Estimates from a network trained on simulations for possibly hypothetical materials.

Q: What does ML-r2SCAN give for RuGe2 (No. 70)?
A: The room-temperature resistivity is 77 micro-ohm cm.

Task: estimate the ML-PBEsol result for Au5Sn (No. 38).
Answer: room-temperature resistivity 15.7 micro-ohm cm

Task: estimate the ML-r2SCAN result for La5Au2Ni3 (No. 63).
Answer: room-temperature resistivity 129 micro-ohm cm

Q: What does ML-r2SCAN give for Zr2CdTl (No. 123)?
A: The room-temperature resistivity is 22.0 micro-ohm cm.

Q: What does ML-r2SCAN give for DyNiCuZn2 (No. 129)?
A: The room-temperature resistivity is 19.0 micro-ohm cm.

Task: estimate the ML-PBEsol result for Hf3MnPdRh2Au2 (No. 38).
Answer: room-temperature resistivity 56 micro-ohm cm

Task: estimate the ML-PBEsol result for Mn3Ni24Sn5 (No. 221).
Answer: room-temperature resistivity 21.4 micro-ohm cm

Task: estimate the ML-r2SCAN result for CoCu2Si2Ni5 (No. 71).
Answer: room-temperature resistivity 12.8 micro-ohm cm

Task: estimate the ML-PBEsol result for MnV3Pd15S5 (No. 47).
Answer: room-temperature resistivity 96 micro-ohm cm

Task: estimate the ML-r2SCAN result for V2SiSe (No. 194).
Answer: room-temperature resistivity 66 micro-ohm cm

Task: estimate the ML-PBEsol + SOC result for LaBeCuSiIr (R-3m).
Answer: room-temperature resistivity 32.4 micro-ohm cm

Task: estimate the ML-r2SCAN result for TiGaAg (Pnma).
Answer: room-temperature resistivity 62 micro-ohm cm

Task: estimate the ML-r2SCAN result for H3Se4 (No. 176).
Answer: room-temperature resistivity 67 micro-ohm cm

Task: estimate the ML-PBEsol result for Zr2CN (No. 166).
Answer: room-temperature resistivity 10.9 micro-ohm cm

Task: estimate the ML-PBEsol + SOC result for SrZn2 (No. 11).
Answer: room-temperature resistivity 50 micro-ohm cm

Task: estimate the ML-r2SCAN result for ZrAl2 (Cmmm).
Answer: room-temperature resistivity 16.1 micro-ohm cm